{"compound": "CuBeTeO₆", "space_group": "P4₂nm, #102", "method": "ML-r²SCAN+U", "resistivity–mean free path product along the worst axis [×10⁻¹⁶ Ω m²]": 391}
{"compound": "V4Zn3Rh2", "space_group": "P-3m1", "method": "ML-r²SCAN", "resistivity–mean free path product along the worst axis [×10⁻¹⁶ Ω m²]": 40.9}
{"compound": "MgZn₅Ga₅Au₄", "space_group": "P4/mmm, #123", "method": "ML-r²SCAN", "resistivity–mean free path product along the worst axis [×10⁻¹⁶ Ω m²]": 16.1}
{"compound": "Bi5Ga2O12", "space_group": "C2/m", "method": "ML-r²SCAN", "resistivity–mean free path product along the worst axis [×10⁻¹⁶ Ω m²]": 187}